Machine-learning estimates, not calculations

ML-r2SCAN+rVV10 predicts that cation-ordered rock-salt Li3NbO4(100)/SnSe(010) [Cmcm] has a work of separation of 0.44 J/m².
ML-r2SCAN+rVV10 gives P63/mmc K3As(10-10) on R-3m Ba3As2O8(0001) a work of separation of 0.82 J/m².
ML-r2SCAN+rVV10 gives monoclinic ZnV2O6(001)/orthorhombic MgSiN2(100) a work of separation of 1.56 J/m².
ML-r2SCAN+rVV10 gives tetragonal ZrAl3(001)/PbFCl-type NdSF(001) (remark: this method failed a lab check: work of separation) a work of separation of 1.63 J/m².
ML-r2SCAN+rVV10 gives rutile-type RuO2(100)/C11b TaNi2(110) a work of separation of 3.95 J/m².
ML-r2SCAN+rVV10 gives I41/amd Zr9S2(001) on Immm V3B4(001) a work of separation of 4.51 J/m².
ML-r2SCAN+rVV10 gives tetragonal Zr3Te(110)/antifluorite Ir2P(100) a work of separation of 6.32 J/m².
ML-r2SCAN+rVV10 gives the Rh(001)/Mo2C(101) interface (remark: this method has passed no lab check, and failed one on pairs that react) a work of separation of 4.82 J/m².